Compound; Functional; Interfacial energy γ [J m-2]
6H-SiC(0001)/TaC interface; ML-r²SCAN; 1.81
Sm on AlGaAs2(001); ML-r²SCAN; -3.07
ZnTe(110)/ScGa3 interface; ML-r²SCAN; 0.40
Ge(001)/Ca5Au3 interface; ML-r²SCAN; -0.27
GaSb(110)/RhIn interface; ML-r²SCAN; 0.51
CdS(10-10)/Nb3Ga interface; ML-r²SCAN; 0.11
VNi3 on O-terminated diamond(110); ML-r²SCAN; -1.35
AlGaN2(10-10)/ScRh interface; ML-r²SCAN; 0.30
c-BN(110)/FeB4 interface; ML-r²SCAN; 4.17
AlGaN2(000-1)/LaRu2 interface; ML-r²SCAN; 0.33
SiGe(001)/NbCr2 interface; ML-r²SCAN; 0.55
diamond(111)/ScRh3 interface; ML-r²SCAN; 3.10